Estimates, from a fitted model

Columns: ML-estimated thermal conductivity [W/mK]; ML-estimated highest phonon frequency [cm⁻¹]; ML-estimated volume per atom [Å³]; ML-estimated linear thermal expansion coefficient [10⁻⁶/K]; ML-estimated bulk modulus B [gigapascals]
Sb₂RuO₅ 3.51, 740, 14.08, 9, 67
Sm₃Bi₆AsO₁₆ 1.01, 750, 15.55, 11, 78
Nd₂MgSnGe₃ 12.3, 260, 23.1, 15, 68
monoclinic MgH₄SeO₆ (C2/c) 1.83, 2900, 10.14, 20, 35.2
BaAs₂Sn₂ 1.67, 190, 29.3, 14, 48.6
orthorhombic In₂Ru (Fddd) 4.37, 230, 18.64, 13, 129
In₀.₁Ga₁.₉O₃ 8.4, 770, 10.62, 6.3, 181
KSbTe₂ 0.80, 160, 35.5, 25, 24.1
MoO(As₂O₇) 4.44, 1100, 13.13, 9, 53
ScMnBS₄ 2.70, 750, 18.84, 9, 70
BaSc₄Se₇ 1.42, 290, 24.6, 13, 59
Cd₀.₆₇Mn₀.₃₃O 4.58, 400, 12.49, 12, 149
CsVS₂ 1.68, 440, 27.6, 21, 26.1
Sr₂Re₂NiO₁₀ 1.89, 950, 13.34, 14, 71
Ge₀.₁Sn₀.₉Sb₂Te₄ 0.68, 160, 31.7, 20, 32.0
HfNiSb 11.0, 240, 17.40, 11, 131
NaSn₂Cl₅ 0.60, 250, 27.1, 31, 18.8
Sr2PtO4 2.85, 630, 14.01, 12, 130
Pnma NdInS3 1.15, 330, 22.2, 13, 77
InAs₀.₁₁P₀.₈₉ 18.2, 330, 25.6, 4.8, 67
Zr₄TaGe₄ 8.8, 300, 18.35, 9, 142
F-43m HfScSb 12.8, 220, 22.5, 11, 89
EuOIrS₂ 4.00, 510, 17.12, 9, 108
trigonal BaBe₂Sb₂ (P3̄m1) 4.53, 470, 24.6, 13, 51
NdYS₂O 1.76, 470, 20.2, 11, 94
Re₃S₄Cl 2.32, 490, 21.0, 17, 26.1
Mg₃Au₄F₁₈ 1.95, 620, 13.56, 24, 22.3
Mg₂Ge₀.₆Sn₀.₄ 3.80, 250, 23.3, 15, 49.2
HgS₀.₁Te₀.₉ 0.71, 210, 32.5, 6.9, 46.6
Tl₃VIr₄Se₁₀ 1.02, 290, 22.9, 13, 48.1
monoclinic HoClH₄O₆ (P2₁/c) 1.13, 2900, 10.72, 27, 38.2
Al0.71B0.29N 19.6, 990, 9.35, 4.3, 228